Estimates from a network trained on simulations for possibly hypothetical materials:

orthorhombic Ba8Mn5Cr4Te2O34 in I222 (300 K) was studied in ML-r²SCAN, where its monoisotopic lattice thermal conductivity equals 1.64 W/m·K.
Within ML-r²SCAN, monoclinic RbNdCuO3 in C2/m is found to have an average LTC at 300 K excluding isotope scattering, from r2SCAN Boltzmann transport calculations of 4.4 W/m·K.
Within ML-r²SCAN, monoclinic BaCu3(P2O7)2 in P21/c (300 K) is found to have a monoisotopic lattice thermal conductivity of 2.07 W/m·K.
Cs2PdSnSe4 in Fddd (at 300 K) was studied in ML-r²SCAN+rVV10, where its monoisotopic lattice thermal conductivity equals 0.61 W/m·K.
rhombohedral MgIn10Se10S6 in R3m was studied in ML-r²SCAN, where its average LTC at 300 K excluding isotope scattering, from r2SCAN Boltzmann transport calculations equals 2.13 W/m·K.
MgZn2HgTeS3 in Pmmn was studied in ML-r²SCAN, where its average LTC at 300 K excluding isotope scattering, from r2SCAN Boltzmann transport calculations equals 2.27 W/m·K.
monoclinic C5H12N2O in P21/c was studied in ML-r²SCAN, where its average LTC at 300 K excluding isotope scattering, from r2SCAN Boltzmann transport calculations equals 1.74 W/m·K.
BiB3O6 in P21 (at 300 K) was studied in ML-r²SCAN, where its monoisotopic lattice thermal conductivity equals 4.6 W/m·K.
Within ML-r²SCAN, tetragonal ordered Cd0.8Zn0.2O in I4 is found to have an average LTC at 300 K excluding isotope scattering, from r2SCAN Boltzmann transport calculations of 4.1 W/m·K.
Within ML-r²SCAN, monoclinic Ba2SiO4 in P21/c (temperature: 300) is found to have an average LTC at 300 K excluding isotope scattering, from r2SCAN Boltzmann transport calculations of 1.16 W/m·K.
Within ML-r²SCAN, monoclinic SrSiTeO6 in P2/m (300 K) is found to have a monoisotopic lattice thermal conductivity of 9.4 W/m·K.
Within ML-r²SCAN+rVV10, monoclinic Mg6Se5 in C2/m (300 K) is found to have a monoisotopic lattice thermal conductivity of 2.55 W/m·K.